Approximate values: calculated results with some random noise added.

The table lists the approximate r2SCAN+rVV10 unrelaxed work of adhesion for the Mg (0001)–ML WSe2 interface as 0.55 J/m^2.
Evaluating the unrelaxed work of adhesion for the NbC (100)–ML HfS2 interface with approximate r2SCAN+rVV10 gives about 0.5 J/m^2.
We consider the Zr3Bi–SiO2 interface (remark: a learned potential made the glass), for which the approximate r²SCAN unrelaxed W_sep is about 0.66 J/m^2.
Modelling the crystalline NiRu–ZrO2 interface (remark: a learned potential made the glass) with approximate r²SCAN, one finds that the unrelaxed W_sep is about 1.17 J/m^2.
When the Tc3Ru–Al2O3 interface (remark: a learned potential made the glass) is treated with approximate r²SCAN, the unrelaxed W_sep is 1.93 J/m^2.
Density functional theory with approximate r²SCAN puts the unrelaxed W_sep for the Y3Ag–Al2O3 interface (remark: a learned potential made the glass) at 3.3 J/m^2.
For monolayer WSi2N4 on PdTe2, the approximate r2SCAN+rVV10 unrelaxed work of adhesion is 0.42 J/m^2.
Entry for monolayer arsenene on Zn(0001): approximate r2SCAN+rVV10 unrelaxed work of adhesion = about 0.82 J/m^2.
